Approximate values: calculated results with some random noise added.

The predicted site energy when replacing gallium in the interior of GaSb, with the main interface site taken as zero for the Mn-on-Ga substitutional defect at the interface of InAs on (001)-oriented GaSb (1.33×10¹⁴/cm²), using approximate DFT-r2SCAN, is about -0.01 eV.
Density functional theory with approximate DFT-r2SCAN puts the site energy when replacing gallium in the interior of GaAs, with the main interface site taken as zero for a substitutional Cd impurity (Al or Ga site) at the Al₀.₂₅Ga₀.₇₅As/GaAs(001) interface (1.56×10¹⁴/cm²) at about -0.01 eV.
In the case of the Ge/Si(110) heterostructure with an interfacial Ge or Si atom replaced by Sn (1.59×10¹⁴/cm²), the ΔE vs. main interface site (Ge site, Ge interior) from approximate DFT-HSE06 is 0.04 eV.
Note on Mn in place of Ga or In at the interface of In0.5Ga0.5As on InP(001) (1.43×10¹⁴ per cm²): relative energy (substituting for In in atomic layer 3 of InP, vs. main interface site) with approximate DFT-r2SCAN is about 0.04 eV.
For reference, the approximate DFT-HSE06 site energy when replacing arsenic in the interior of GaAs, with the main interface site taken as zero for the Te-on-As substitutional defect at the interface of Al₀.₅Ga₀.₅As on (001)-oriented GaAs (1.56×10¹⁴/cm²) is about -0.03 eV.
Using approximate DFT-r2SCAN, we find that the dopant energy on the As lattice site in the second AlAs atomic layer from the interface, relative to the primary interface site for Se in place of As at the interface of AlAs on GaAs(001) (1.56×10¹⁴ per cm²) is about 0.03 eV.
The energy with respect to the main interfacial site when replacing Ge in the first atomic layer of germanium for interstitial copper at the interface of GaAs grown on (110)-oriented germanium (1.46×10¹⁴/cm²) (remark: another sort of site lies lower), according to approximate DFT-r2SCAN, is -0.58 eV.
Using approximate DFT-HSE06, we find that the energy of an interstitial in bulk Si relative to the main interface site for Cl as an interstitial at the interface of GaP on Si(001) (1.69×10¹⁴ per cm²) is 0.1 eV.
Note that the approximate DFT-HSE06 site energy when replacing gallium in the interior of GaAs, with the main interface site taken as zero for a substitutional Sc impurity (Ga or In site) at the In₀.₂₅Ga₀.₇₅As/GaAs(001) interface (1.56×10¹⁴/cm²) is about 0.2 eV.
Approximate DFT-r2SCAN puts the relative energy (substituting for As in atomic layer 3 of GaAs, vs. main interface site) for a substitutional O impurity (As or P site) at the In₀.₅Ga₀.₅P/GaAs(001) interface (1.56×10¹⁴/cm²) at about 0.59 eV.
If you need the energy with respect to the main interfacial site when replacing Ge in the first atomic layer of germanium for GaAs on Ge(110) with Se incorporated on Ge sites at the interface (1.46×10¹⁴/cm²), approximate DFT-HSE06 gives about 0.0 eV.
With exchange and correlation described by approximate DFT-r2SCAN, the site energy when replacing gallium in the interior of GaN, with the main interface site taken as zero for a substitutional Cd impurity (Ga or In site) at the In₀.₂₅Ga₀.₇₅N/GaN(0001) interface (2.85×10¹⁴/cm²) (remark: a nearly equal site gives another shift) is about 0.2 eV.
Density functional theory with approximate DFT-HSE06 puts the energy of an interstitial at the interface relative to the main interface site for In₀.₂₅Ga₀.₇₅N on GaN(0001) with Cl incorporated interstitially at the interface (2.85×10¹⁴/cm²) at about -0.02 eV.
In the case of a substitutional Si impurity (Ga or In site) at the In₀.₅Ga₀.₅P/GaAs(001) interface (1.56×10¹⁴/cm²), the ΔE vs. main interface site (In site, In₀.₅Ga₀.₅P atomic layer 1) from approximate DFT-r2SCAN is about 0.00 eV.
As for Ga in place of Ge or Si at the interface of Si0.5Ge0.5 on Si(110) (1.19×10¹⁴ per cm²) (remark: the alloy is an ordered stand-in), the ΔE vs. main interface site (Ge site, Si₀.₅Ge₀.₅ atomic layer 1) with approximate DFT-r2SCAN comes out at about 0.05 eV.
Density functional theory with approximate DFT-r2SCAN puts the ΔE vs. main interface site (Si site, Si interior) for interstitial bromine at the interface of Si₀.₅Ge₀.₅ grown on (111)-oriented silicon (1.95×10¹⁴/cm²) (remark: another sort of site lies lower; the alloy is an ordered stand-in) at -1.05 eV.
